Machine-learning estimates for known or invented materials (not simulated directly)

ML-PBEsol run on CoGaSn (space group P4/nmm) finished: ρ(300 K) = 22.8 μΩ-cm
ML-r2SCAN run on monoclinic TaZr2N3 (space group No. 12) finished: ρ(300 K) = 25.4 μΩ-cm
ML-r2SCAN run on hexagonal Ni18Co2Sc12Li (space group No. 187) finished: ρ(300 K) = 43.6 μΩ-cm
ML-r2SCAN run on τ-boride Co21Zr2B6 finished: ρ(300 K) = 52 μΩ-cm
ML-r2SCAN run on trigonal Pt2Ni4Cu6Se3 (space group No. 156) finished: ρ(300 K) = 26.6 μΩ-cm
ML-r2SCAN run on rhombohedral Hf2Zr3BPd3 (space group No. 166) finished: ρ(300 K) = 120 μΩ-cm
ML-r2SCAN run on tetragonal LuTi3Be4Ge3Zn (space group No. 123) finished: ρ(300 K) = 21.9 μΩ-cm
ML-PBEsol with spin–orbit coupling run on trigonal HfTe2 (space group No. 164) finished: ρ(300 K) = 58 μΩ-cm
ML-r2SCAN run on cubic PbCuAl2 (space group No. 216) finished: ρ(300 K) = 12.2 μΩ-cm
ML-r2SCAN run on tetragonal Co2YGe2 (space group No. 125) finished: ρ(300 K) = 27.0 μΩ-cm
ML-r2SCAN run on hexagonal Al9Ir2Ba (space group No. 191) finished: ρ(300 K) = 19.5 μΩ-cm
ML-PBEsol run on ZrB (space group R-3m) finished: ρ(300 K) = 16.8 μΩ-cm
ML-r2SCAN run on rhombohedral Fe2ThSr (space group No. 166) finished: ρ(300 K) = 60 μΩ-cm
ML-PBEsol run on V3P (space group I-4) finished: ρ(300 K) = 172 μΩ-cm
ML-r2SCAN run on Hf2ZrB6 (space group P6/mmm) finished: ρ(300 K) = 5.9 μΩ-cm
ML-r2SCAN run on orthorhombic Ti3Si5Sb3O2 (space group No. 38) finished: ρ(300 K) = 39.4 μΩ-cm